compound  method  remark  result
amorphous Si48Eu42Sr10 oxynitride with 17% N  ML-DFT-r2SCAN  a learned potential made the glass  estimated gap with tail states 2.77 eV
amorphous Si66La21Nd13 oxide  ML-DFT-r2SCAN  a learned potential made the glass  estimated gap with tail states 4.55 eV
amorphous GaSiTeSe (atomic ratio Ga:Si:Te:Se = 9:25:22:44)  ML-DFT-HSE06  a learned potential made the glass  estimated gap without tail states 2.23 eV
amorphous Bi13Ge9Se78  ML-r²SCAN+D3  a learned potential made the glass  estimated gap without tail states 1.44 eV
amorphous Si–La–Al–O–N (21.3 at.% Si, 12.5 at.% La, 6.4 at.% Al, 37 at.% O and 22.7 at.% N)  ML-DFT-r2SCAN  a learned potential made the glass  estimated gap with tail states 3.15 eV
amorphous TeS  ML-DFT-HSE06  a learned potential made the glass  estimated gap without tail states 1.61 eV
amorphous Al–Si–Sc–O (21.3 at.% Al, 9.5 at.% Si, 7.2 at.% Sc and 61.9 at.% O)  ML-DFT-r2SCAN  a learned potential made the glass  estimated gap with tail states 4.29 eV
amorphous La46Si35Al19 oxynitride with 14% N  ML-DFT-r2SCAN  a learned potential made the glass  estimated gap with tail states 3.54 eV
amorphous As54Ga12Te15Se19  ML-DFT-HSE06  a learned potential made the glass  estimated gap without tail states 1.65 eV
amorphous Al–Ge–Y–O (25.4 at.% Al, 7.7 at.% Ge, 5.4 at.% Y and 61.5 at.% O)  ML-DFT-HSE06  a learned potential made the glass  estimated gap with tail states 5.05 eV
amorphous Si78La14V8 oxide  ML-DFT-HSE06  a learned potential made the glass  estimated gap with tail states 5.06 eV
amorphous Mg39Al38Se15Ta8 oxide  ML-DFT-HSE06  a learned potential made the glass  estimated gap with tail states 4.90 eV